| compound | functional | work of adhesion W_adh for rigid separation [J/m^2] |
|---|---|---|
| single-layer BiOBr/Al(111) interface | ML-r2SCAN+rVV10 | 0.29 |
| single-layer SnSe/PdTe₂ interface | ML-r2SCAN+rVV10 | 0.43 |
| single-layer GaSe/Pd(111) interface | ML-r2SCAN+rVV10 | 1.13 |
| monolayer PtSe2 on HfTe2 | ML-r2SCAN+rVV10 | 0.25 |
| single-layer MoSSe (Se side down)/HfSiS interface | ML-r2SCAN+rVV10 | 0.30 |
| single-layer GeSe/Co(10-10) interface | ML-r2SCAN+rVV10 | 3.07 |
| single-layer PdSe₂/Td-WTe₂ interface | ML-r2SCAN+rVV10 | 0.28 |
| single-layer SnS₂/PtTe interface | ML-r2SCAN+rVV10 | 0.26 |
| single-layer h-BN/Ta₂Se interface | ML-r2SCAN+rVV10 | 0.30 |
| monolayer WSi2N4 on Ru(10-11) | ML-r2SCAN+rVV10 | 0.61 |
| monolayer h-BN on In(001) | ML-r2SCAN+rVV10 | 0.28 |
| single-layer HfSe₂/Cu(100) interface | ML-r2SCAN+rVV10 | 0.94 |
| single-layer phosphorene/TaN(100) interface | ML-r2SCAN+rVV10 | 2.99 |
| single-layer PdS₂/Rh(100) interface | ML-r2SCAN+rVV10 | 2.53 |
| monolayer BiOCl on TaN(100) | ML-r2SCAN+rVV10 | 1.20 |
| single-layer BiOBr/IrO₂(110) interface | ML-r2SCAN+rVV10 | 0.74 |
| single-layer TiS₃/Cr(110) interface | ML-r2SCAN+rVV10 | 5.47 |
| monolayer ZrNCl on Rh(111) | ML-r2SCAN+rVV10 | 0.45 |
| monolayer ZrS3 on Pd(100) | ML-r2SCAN+rVV10 | 2.33 |
| single-layer WSi₂N₄/Re(10-10) interface | ML-r2SCAN+rVV10 | 0.52 |
| single-layer ZrS₂/ZrC(100) interface | ML-r2SCAN+rVV10 | 0.90 |
| single-layer ZrS₃/Hf(0001) interface | ML-r2SCAN+rVV10 | 6.25 |
| single-layer SnS/As(0001) interface | ML-r2SCAN+rVV10 | 0.34 |
| single-layer PdSe₂/PtTe₂ interface | ML-r2SCAN+rVV10 | 0.31 |